Surrogate-model predictions

With ML-r2SCAN+rVV10, we obtain for Ag(111) in contact with rutile-structured ZnF₂(110) (remark: this method failed a lab check: a work of adhesion's change between two substrates) a work of separation W_sep of 0.6 J/m^2. With ML-r2SCAN+rVV10, we obtain for IrGe(001) (Pnma) with a Sr₃SnO(100) (Pm3̄m) overlayer a work of separation W_sep of 2 J/m^2. With ML-r2SCAN+rVV10, we obtain for W(111) (Im3̄m) with a CoGa(110) (Pm3̄m) overlayer a work of separation W_sep of 4.1 J/m^2. Calculations on CaNb₂O₆(100) (Pbcn) with a LaMg(110) (Pm3̄m) overlayer with ML-r2SCAN+rVV10 (remark: this method failed a lab check: work of separation) yield a work of separation W_sep of 1.2 J/m^2. Calculations on CaCO₃(101̄4) (R3̄c) with an Al₂O₃(112̄3) (R3̄c) overlayer with ML-r2SCAN+rVV10 yield a work of separation W_sep of 1.5 J/m^2. Calculations on Mg(101̄0) (P6₃/mmc) with a PdCoO₂(011̄2) (R3̄m) overlayer with ML-r2SCAN+rVV10 yield a work of separation W_sep of 2.5 J/m^2. Calculations on C2/m CoGe(100) on P-3m1 CaO2H2(0001) with ML-r2SCAN+rVV10 (remark: this method failed a lab check: work of separation) yield a work of separation W_sep of 0.4 J/m^2. With ML-r2SCAN+rVV10, we obtain for Ru₇B₃(0001) (P6₃mc) with a Pt(111) (Fm3̄m) overlayer a work of separation W_sep of 4.6 J/m^2. With ML-r2SCAN+rVV10, we obtain for Ti₂AlN(0001) (P6₃/mmc) with a BaNbO₃(111) (Pm3̄m) overlayer a work of separation W_sep of 2.5 J/m^2. With ML-r2SCAN+rVV10, we obtain for MgPd(100) (Pm3̄m) with a Ru₂Si(010) (Pnma) overlayer a work of separation W_sep of 3.2 J/m^2. Calculations on NbC(100) (Fm3̄m) with a CaTi₂O₄(001) (Cmcm) overlayer with ML-r2SCAN+rVV10 yield a work of separation W_sep of 1.4 J/m^2. With ML-r2SCAN+rVV10, we obtain for HfRu(110) (Pm3̄m) with a W₂C(101) (Pbcn) overlayer a work of separation W_sep of 4.3 J/m^2. With ML-r2SCAN+rVV10, we obtain for Ba₂CaWO₆(101) (I4/m) with a ScGe(001) (Cmcm) overlayer (remark: this method failed a lab check: work of separation) a work of separation W_sep of 1.5 J/m^2. Calculations on Bi₂O₂Se(101) (I4/mmm) with a TiB₂(101̄1) (P6/mmm) overlayer with ML-r2SCAN+rVV10 (remark: this method failed a lab check: work of separation) yield a work of separation W_sep of 0.8 J/m^2. Calculations on Cmcm SrSn(010) on I4/mcm Ta5Si3(110) with ML-r2SCAN+rVV10 yield a work of separation W_sep of 1.8 J/m^2. Calculations on MoS₂(0001) (R3m) with a Cr(111) (Im3̄m) overlayer with ML-r2SCAN+rVV10 (remark: this method failed a lab check: work of separation) yield a work of separation W_sep of 1.6 J/m^2. Calculations on NdOCl(001) (P4/nmm) with a TaB(010) (Cmcm) overlayer with ML-r2SCAN+rVV10 (remark: this method failed a lab check: work of separation) yield a work of separation W_sep of 1 J/m^2. Calculations on Cr₂O₃(011̄2) (R3̄c) with an InBO₃(101̄1) (R3̄c) overlayer with ML-r2SCAN+rVV10 yield a work of separation W_sep of 1.3 J/m^2. With ML-r2SCAN+rVV10, we obtain for Sb₂Se₃(101) (Pnma) with a Co₂MnGa(110) (Fm3̄m) overlayer (remark: this method failed a lab check: work of separation) a work of separation W_sep of 1.8 J/m^2. With ML-r2SCAN+rVV10, we obtain for NbO(110) (Pm3̄m) with a HoTl(110) (Pm3̄m) overlayer a work of separation W_sep of 2.4 J/m^2. Calculations on Ba(110) in contact with K-ended cubic perovskite-structured KMgF₃(001) with ML-r2SCAN+rVV10 (remark: this method failed a lab check: a work of adhesion's change between two substrates) yield a work of separation W_sep of 0.3 J/m^2. Calculations on YF₃(010) (Pnma) with a La(0001) (P6₃/mmc) overlayer with ML-r2SCAN+rVV10 (remark: this method failed a lab check: work of separation) yield a work of separation W_sep of 0.8 J/m^2. With ML-r2SCAN+rVV10, we obtain for I4/mmm TaNi2(110) on R-3m B(10-11) (remark: this method failed a lab check: work of separation) a work of separation W_sep of 4.8 J/m^2. Calculations on CsPbBr₃(110) (Pm3̄m) with a TaIr₃(100) (Pm3̄m) overlayer with ML-r2SCAN+rVV10 (remark: this method failed a lab check: work of separation) yield a work of separation W_sep of 1.2 J/m^2. Calculations on BaMoO₃(100) (Pm3̄m) with a MgAu(100) (Pm3̄m) overlayer with ML-r2SCAN+rVV10 yield a work of separation W_sep of 1.8 J/m^2. Calculations on I41/amd YSi2(001) on P4/mmm MnGa(001) with ML-r2SCAN+rVV10 yield a work of separation W_sep of 3.9 J/m^2. Calculations on TiH₂(101) (I4/mmm) with an ErMg(111) (Pm3̄m) overlayer with ML-r2SCAN+rVV10 yield a work of separation W_sep of 2.1 J/m^2. With ML-r2SCAN+rVV10, we obtain for YSi₂(103) (I4₁/amd) with a CrSb(101̄0) (P6₃/mmc) overlayer a work of separation W_sep of 1.5 J/m^2. Calculations on Ir₄Si₅(100) (P2₁/m) with a PrMg₂(111) (Fd3̄m) overlayer with ML-r2SCAN+rVV10 yield a work of separation W_sep of 3 J/m^2. Calculations on LiZnN(100) (F4̄3m) with an YPtSb(100) (F4̄3m) overlayer with ML-r2SCAN+rVV10 yield a work of separation W_sep of 1.3 J/m^2. With ML-r2SCAN+rVV10, we obtain for Sb(0001) in contact with Ti-ended 211 MAX-structured Ti₂SC(0001) (remark: this method has passed no lab check, and failed one on pairs that react) a work of separation W_sep of 2.3 J/m^2. Calculations on Nb(110) on Sr2TiO4(001) (K2NiF4 structure) with ML-r2SCAN+rVV10 (remark: this method failed a lab check: a work of adhesion's change between two substrates) yield a work of separation W_sep of 1.4 J/m^2.